| formula | theory | remark | result |
|---|---|---|---|
| amorphous Si90La7Mg3 oxynitride with 26% N | ML-r²SCAN | a learned potential made the glass | ΔEf -2.40 eV per atom |
| a-Tb₀.₉B₀.₁O₀.₆N₀.₆/gallium nitride | ML-r2SCAN with hybrid band edges | a learned potential made the glass; this method failed a lab check; 4f levels left out | conduction band offset Ec(Tb₀.₉B₀.₁O₀.₆N₀.₆) − Ec(GaN) 0.59 eV |